Estimated by a model fitted to DFT

Calculations on a nearest-neighbor pair of a W_Hf substitution and a silicon atom occupying an oxygen site in monoclinic HfO2 (space group P21/c) with estimated HSE06 yield a binding energy (positive if they attract) (Si_O(-2) + W_Hf(0) → Si_O–W_Hf(-2)) of 1.17 eV.

With ML-predicted HSE06, we obtain for an Au_Ge substitution paired with platinum at a germanium site in germanium a fixed-charge binding energy for Au_Ge(0) + Pt_Ge(0) → Au_Ge–Pt_Ge(0) of 1.11 eV.

Calculations on the Li_i defect as a nearest neighbour of Si substituting for Al in α-Al2O3 with ML-estimated HSE06 yield an energy released by the reaction Si_Al(-1) + Li_i(+1) → Si_Al–Li_i(0) of 1.47 eV.

Calculations on As on In's site next to interstitial F in InGaZnO4 (space group P2/m) (an ordered alloy) with ML-estimated HSE06 yield a pair binding energy (As_In(0) + F_i(-1) → As_In–F_i(-1)) of 0.4 eV.

Calculations on a complex of the N monovacancy and Mg substituting for Ga at nearest-neighbour separation in wurtzite GaN (space group P63mc) with estimated HSE06 yield a binding energy (positive if they attract) (Mg_Ga(-1) + v_N(+3) → Mg_Ga–v_N(+2)) of 1.63 eV.

Calculations on Mg at a site normally held by In in the first coordination shell of Li occupying one In site in bixbyite In2O3 (space group Ia-3) with estimated HSE06 yield a neutral-state association energy of 1.18 eV.

Calculations on a complex of boron replacing a silicon atom and cobalt replacing a carbon atom in 4H-SiC with estimated HSE06 yield a binding energy of the neutral pair of 3.02 eV.

With ML-estimated HSE06, we obtain for Mn substituting for Si directly beside the Cr interstitial in diamond cubic Si a binding energy with the Fermi level at the valence band's top of 0.43 eV.

With ML-estimated HSE06, we obtain for a complex of Ba on the Zr site and substitutional Si on the O sublattice in monoclinic ZrO2 a neutral complex dissociation energy of 4.71 eV.

With ML-estimated HSE06, we obtain for substitutional Fe on the Si sublattice paired with Ga in place of one Si atom in α-quartz SiO2 a binding energy evaluated at the conduction band's bottom of -1.11 eV.

Calculations on the Ag_Zn-Fe_i pair in wurtzite ZnO (space group P63mc) with ML-predicted HSE06 yield a binding energy associated with Ag_Zn(-1) + Fe_i(+1) → Ag_Zn–Fe_i(0) of 1.03 eV.

Calculations on the nearest-neighbour configuration of an interstitial Cu atom and a vacant B site in bulk hexagonal BN with surrogate HSE06 yield a binding energy associated with v_B(0) + Cu_i(+1) → v_B–Cu_i(+1) of 3.67 eV.

With ML-predicted HSE06, we obtain for the Na interstitial immediately neighbouring the Sc_Zr substitutional defect in Hf0.5Zr0.5O2 in hafnia's polar orthorhombic form, with Hf and Zr in alternate (001) planes a pair binding energy (Sc_Zr(-1) + Na_i(-1) → Sc_Zr–Na_i(-2)) of 0.1 eV.

Calculations on the Al_Cd-Br_Te complex in zinc-blende CdTe with estimated HSE06 yield a binding energy evaluated at the valence band's top of -0.29 eV.

Calculations on the Al_Ge-Nb_Ge complex in rutile GeO2 with ML-predicted HSE06 yield a binding energy of the 0 complex of 0.5 eV.

With estimated HSE06, we obtain for Zn on Hf's site next to interstitial Fe in HfSiO4 (space group I41/amd) a binding energy (attraction positive) for Zn_Hf(-2) + Fe_i(0) → Zn_Hf–Fe_i(-2) of 0.52 eV.

Calculations on Ga on Ti's site next to P on O's site in rutile TiO2 (space group P42/mnm) with estimated HSE06 yield an energy gain upon Ga_Ti(-1) + P_O(-1) → Ga_Ti–P_O(-2) of 0.27 eV.

Calculations on the Y_W substitutional defect and a single Fe interstitial side by side in bulk 2H-WS2 with ML-HSE06 yield a binding energy (attraction positive) for Y_W(-1) + Fe_i(+1) → Y_W–Fe_i(0) of 1.54 eV.

Calculations on one Sc atom in place of a host Si atom adjacent to C substituting for N in β-Si3N4 (space group P63/m) with surrogate HSE06 yield a binding energy (positive if they attract) (between neutral defects) of 1.22 eV.

Calculations on a complex of substitutional Be on the Ga site and an extra Mn atom between lattice sites at nearest-neighbour separation in zinc-blende GaSb with estimated HSE06 yield a binding energy (positive if they attract) (between neutral defects) of 0.94 eV.

With ML-predicted HSE06, we obtain for a nearest-neighbor pair of Si on the Ga site and an In atom occupying a Ga site in zinc-blende GaAs a fixed-charge binding energy (q = +1) of 0.02 eV.

With surrogate HSE06, we obtain for the B_Zr-C_Zr pair in zircon-type ZrSiO4 a binding energy (positive if they attract) (B_Zr(0) + C_Zr(0) → B_Zr–C_Zr(0)) of 1.22 eV.

With ML-predicted HSE06, we obtain for Ca on W's site next to Ca on W's site in bulk 2H-WSe2 an energy gain upon Ca_W(-1) + Ca_W(0) → Ca_W–Ca_W(-1) of 1.64 eV.

Calculations on tantalum replacing a calcium atom next to a vacant calcium site in CaF2 (space group Fm-3m) with surrogate HSE06 yield a binding energy (positive if they attract) (Ta_Ca(+3) + v_Ca(-1) → Ta_Ca–v_Ca(+2)) of 1.55 eV.

With surrogate HSE06, we obtain for a complex of one P atom in place of a host C atom and Ti substituting for C at nearest-neighbour separation in diamond a defect-pair binding energy for P_C(+1) + Ti_C(0) → P_C–Ti_C(+1) of -1.26 eV.

Calculations on Lu on Si's site next to interstitial H in SiGe, ordered as zinc blende (the real alloy is random) with ML-predicted HSE06 yield a binding energy (positive if they attract) (Lu_Si(-1) + H_i(-1) → Lu_Si–H_i(-2)) of -0.05 eV.

With ML-HSE06, we obtain for a nearest-neighbor pair of an extra, interstitial Cr atom and substitutional F on the O sublattice in rutile SnO2 a binding energy, neutral complex from neutral partners of 0.25 eV.

Calculations on Ni at an interstitial site directly beside the Se-on-O substitution in hexagonal La2O3 (space group P-3m1) with ML-HSE06 yield a binding energy (positive if they attract) (Se_O(0) + Ni_i(+1) → Se_O–Ni_i(+1)) of 0.46 eV.

Calculations on Li replacing a Mg atom next to substitutional Re on the Mg sublattice in B1 MgO with ML-predicted HSE06 yield a defect-pair binding energy for Li_Mg(-1) + Re_Mg(-1) → Li_Mg–Re_Mg(-2) of -0.28 eV.

With ML-predicted HSE06, we obtain for one Ca atom in place of a host Al atom as a nearest neighbour of the Lu-on-Al substitution in wurtzite AlN a binding energy (positive if they attract) (Ca_Al(0) + Lu_Al(0) → Ca_Al–Lu_Al(0)) of 0 eV.

Calculations on a vacancy of Si next to interstitial H in Si2N2O (space group Cmc21) with estimated HSE06 yield a binding energy (positive if they attract) (v_Si(-2) + H_i(-1) → v_Si–H_i(-3)) of 4.57 eV.